Estimated by a model fitted to DFT

{"compound": "LaMg(110) deposited on GdScO₃(001)", "method": "surrogate r2SCAN+rVV10", "remark": "this method failed a lab check: work of separation", "ideal work of separation [J m⁻²]": 1.84}
{"compound": "R-3m KLaO2(10-14) on Pnma YCuS2(101)", "method": "surrogate r2SCAN+rVV10", "ideal work of separation [J m⁻²]": 0.86}
{"compound": "R-3m PdCoO2(0001) on P-1 Mg2V2O7(001)", "method": "surrogate r2SCAN+rVV10", "remark": "this method failed a lab check: work of separation", "ideal work of separation [J m⁻²]": 1.81}
{"compound": "Ccce AuSn4(110) on I4/mcm V5Si3(100)", "method": "surrogate r2SCAN+rVV10", "ideal work of separation [J m⁻²]": 3.1}
{"compound": "C2/c Nb2O5(100) on P63/mmc WSe2(0001)", "method": "surrogate r2SCAN+rVV10", "ideal work of separation [J m⁻²]": 0.38}
{"compound": "Ti₃AlC₂(0001) deposited on SrGeTeO₆(112̄0)", "method": "surrogate r2SCAN+rVV10", "remark": "this method failed a lab check: work of separation", "ideal work of separation [J m⁻²]": 5.38}
{"compound": "Pa(101) deposited on rhombohedral Ga₂O₃(101̄1)", "method": "surrogate r2SCAN+rVV10", "remark": "this method failed a lab check: work of separation", "ideal work of separation [J m⁻²]": 4.03}
{"compound": "BaS(100) deposited on GaSe(0001) (P6₃/mmc)", "method": "surrogate r2SCAN+rVV10", "ideal work of separation [J m⁻²]": 0.31}
{"compound": "Ti₃AlN(110) deposited on Sr₂Nb₂O₇(010)", "method": "surrogate r2SCAN+rVV10", "remark": "this method failed a lab check: work of separation", "ideal work of separation [J m⁻²]": 3.33}
{"compound": "FeAl₃Si₂(100) deposited on RuTe₂(100)", "method": "surrogate r2SCAN+rVV10", "remark": "this method failed a lab check: work of separation", "ideal work of separation [J m⁻²]": 1.4}
{"compound": "ilmenite-type CaSnO₃(101̄4) deposited on BaO₂(001)", "method": "surrogate r2SCAN+rVV10", "ideal work of separation [J m⁻²]": 0.63}
{"compound": "NbO(100) deposited on CaHI(001)", "method": "surrogate r2SCAN+rVV10", "remark": "this method failed a lab check: work of separation", "ideal work of separation [J m⁻²]": 0.58}
{"compound": "Fm-3m Ag(100) on Pnma FeB(001)", "method": "surrogate r2SCAN+rVV10", "ideal work of separation [J m⁻²]": 2.28}
{"compound": "R32 Ni3Se2(10-11) on Ia-3 AgSbF6(100)", "method": "surrogate r2SCAN+rVV10", "remark": "this method failed a lab check: work of separation", "ideal work of separation [J m⁻²]": 0.71}
{"compound": "CoSi(100) deposited on TiSi(210)", "method": "surrogate r2SCAN+rVV10", "ideal work of separation [J m⁻²]": 3.08}
{"compound": "PrN(100) deposited on AlAs(100)", "method": "surrogate r2SCAN+rVV10", "ideal work of separation [J m⁻²]": 1.33}
{"compound": "Pnna SnWO4(010) on F-43m AlAs(110)", "method": "surrogate r2SCAN+rVV10", "ideal work of separation [J m⁻²]": 0.44}
{"compound": "ThN(100) deposited on Nb₄AlC₃(0001)", "method": "surrogate r2SCAN+rVV10", "ideal work of separation [J m⁻²]": 2.38}
{"compound": "Fm-3m Cs2TeBr6(111) on Pnma SnS(100)", "method": "surrogate r2SCAN+rVV10", "ideal work of separation [J m⁻²]": 0.25}
{"compound": "CrB₄(001) deposited on LiTl(110)", "method": "surrogate r2SCAN+rVV10", "ideal work of separation [J m⁻²]": 1.87}
{"compound": "VTc(100) deposited on Hf₂Si(001)", "method": "surrogate r2SCAN+rVV10", "ideal work of separation [J m⁻²]": 5.59}
{"compound": "LuMg(100) deposited on rhombohedral Ga₂O₃(101̄1)", "method": "surrogate r2SCAN+rVV10", "remark": "this method failed a lab check: work of separation", "ideal work of separation [J m⁻²]": 3.72}
{"compound": "R-3m Sb(01-15) on Pbcn Mo2C(010)", "method": "surrogate r2SCAN+rVV10", "ideal work of separation [J m⁻²]": 2.42}
{"compound": "KMgH₃(100) deposited on SrSnO₃(010)", "method": "surrogate r2SCAN+rVV10", "ideal work of separation [J m⁻²]": 1.21}
{"compound": "P42/nmc ZrO2(001) on P4/nmm PrOBr(001)", "method": "surrogate r2SCAN+rVV10", "ideal work of separation [J m⁻²]": 0.33}
{"compound": "BiOCl(001) deposited on Bi₂In₄S₉(100)", "method": "surrogate r2SCAN+rVV10", "ideal work of separation [J m⁻²]": 0.2}
{"compound": "WTe₂(001) deposited on ThN(100)", "method": "surrogate r2SCAN+rVV10", "ideal work of separation [J m⁻²]": 1.25}
{"compound": "Pa-3 CuS2(100) on P4/nmm AgLaOS(102)", "method": "surrogate r2SCAN+rVV10", "remark": "this method failed a lab check: work of separation", "ideal work of separation [J m⁻²]": 0.76}
{"compound": "hexagonal La(0001) deposited on HoTl(100)", "method": "surrogate r2SCAN+rVV10", "ideal work of separation [J m⁻²]": 2.26}
{"compound": "TiRu(110) deposited on Ba₂OTe(001)", "method": "surrogate r2SCAN+rVV10", "remark": "this method failed a lab check: work of separation", "ideal work of separation [J m⁻²]": 1}
{"compound": "Fm-3m Al(100) on P21/m ZrTe3(001)", "method": "surrogate r2SCAN+rVV10", "ideal work of separation [J m⁻²]": 0.59}
{"compound": "BaZrO₃(110) deposited on B₆P(101̄1)", "method": "surrogate r2SCAN+rVV10", "ideal work of separation [J m⁻²]": 2.49}